Output of a DFT surrogate for known or invented materials:

We ran ML-r²SCAN+rVV10 on a (132) slab of MgHg2Se3 [Imm2, no. 44] and found that its γ_surf is 0.39 J m⁻².
When the (110) surface of Zr4Ga3Ge [Pmm2] is calculated with ML-r2SCAN, the γ_surf is 1.73 J m⁻².
We ran ML-r2SCAN on the (101) surface of Sn11Mg8Bi14 [C2/m] and found that its γ_surf is 0.34 J m⁻².
When a (11-2) slab of YPdAu4 [C2/m, no. 12] is calculated with ML-r2SCAN, the γ_surf is 1.00 J m⁻².